Estimates, from a fitted model

Columns: ML-estimated index of refraction; ML-estimated incompressibility [GPa]; ML-estimated static dielectric constant; ML-estimated Debye temperature θ_D [K]; ML-estimated highest zone-centre phonon frequency [cm⁻¹]
NaGaSiO4 (#173) is 1.57, 60, 6.5, 440, 1013
Re3N7 is 3.51, 170, 16.5, 390, 1046
ordered Rb0.6Li0.4I is 1.75, 13, 7.0, 130, 190
In0.9Pd0.1SbO4 is 2.04, 190, 12.7, 480, 818
LiGaPHO5 is 1.66, 90, 7.9, 570, 2204
C2H8PdBr0.4Cl3.6 is 1.68, 10, 4.17, 190, 3078
Ba0.8Pb0.2F2 is 1.55, 58, 11.1, 270, 333
Br2Cs6MgN2 is 2.04, 15, 10.2, 110, 459
MnPbO4 is 2.77, 170, 20.7, 400, 703
BeGeS3 is 2.33, 34, 8.0, 330, 603
Lu2Zr2O7 is 2.04, 170, 34.8, 500, 801
GeO (#194) is 2.46, 33, 13.2, 360, 564
Sr9B6MoO21 is 1.74, 66, 10.2, 400, 1404
ZnGaF5 is 1.47, 66, 7.0, 410, 642
Tb2MoS6 is 2.96, 66, 16.0, 280, 441
NaZr2N3 is 2.82, 140, 34.9, 530, 644